Approximate values from a learned model for possibly hypothetical materials

1. Sc2Mn3Co (No. 63): ML-r2SCAN reflectivity at 450 nm 51.7 %
2. LaPt10Nb (No. 47): ML-r2SCAN reflectivity at 450 nm 60.8 %
3. BaNiCuSn (No. 186): ML-r2SCAN reflectivity at 450 nm 38.3 %
4. Mg2Ti2Nb8In4SiIr3 (No. 123): ML-r2SCAN reflectivity at 450 nm 54.4 %
5. Sc6TiS2 (No. 189): ML-r2SCAN reflectivity at 450 nm 45.4 %
6. Ca2ZnNi4AgPd9 (No. 15): ML-r2SCAN reflectivity at 450 nm 55.7 %
7. MgCo2GaC (P4/mmm): ML-r2SCAN reflectivity at 450 nm 39.7 %
8. WIrRhPt (No. 119): ML-r2SCAN reflectivity at 450 nm 63.2 %
9. MnCoAl2 (R-3m): ML-r2SCAN reflectivity at 450 nm 44.9 %
10. La3Ag4Si6 (P-3m1): ML-r2SCAN reflectivity at 450 nm 48.2 %
11. HfRh5In4 (No. 123): ML-r2SCAN reflectivity at 450 nm 42.6 %
12. Ru4Ga3Ge (No. 47): ML-r2SCAN reflectivity at 450 nm 43.9 %